# Properties predicted by machine learning for possibly hypothetical materials (not simulated directly)

crystal  symmetry  functional  bulk modulus [GPa]
Tl3Ta3O10 (thallium tantalum oxide)  No. 141  ML-r2SCAN  165